Estimated by a model fitted to DFT

Compound	Theory	Remark	Work of separation [J m-2]
NaCl(100)/KN₃(112) interface	ML-predicted r2SCAN+rVV10	-	0.24
HfRu(100)/BeO(112̄0) interface	ML-predicted r2SCAN+rVV10	this method failed a lab check: work of separation	2.24
LaZn(110)/W₅Si₃(101) interface	ML-predicted r2SCAN+rVV10	-	3.05
Fd-3m YNi2(110) on Fd-3m Ge(111)	ML-predicted r2SCAN+rVV10	this method failed a lab check: work of separation	3.09
F-43m BAs(100) on F-43m ThNiSn(100)	ML-predicted r2SCAN+rVV10	-	2.23
HfB₂(101̄1)/Ga₂AsP(112) [zincblende (110)] interface	ML-predicted r2SCAN+rVV10	this method failed a lab check: work of separation	1.81
Dy(101̄0)/Y₂BiO₂(101) interface	ML-predicted r2SCAN+rVV10	-	2.1
Cr₂AlC(0001)/Al₆Ge₅(101̄1) interface	ML-predicted r2SCAN+rVV10	this method failed a lab check: work of separation	3.51
NbAs(101)/NdB₆(111) interface	ML-predicted r2SCAN+rVV10	-	1.72
V₃B₂(100)/XeF₂(101) interface	ML-predicted r2SCAN+rVV10	this method failed a lab check: work of separation	4.71
CdBr₂(0001)/BaI₂(001) interface	ML-predicted r2SCAN+rVV10	-	0.18
MgF₂(110)/YOF(0001) interface	ML-predicted r2SCAN+rVV10	-	0.8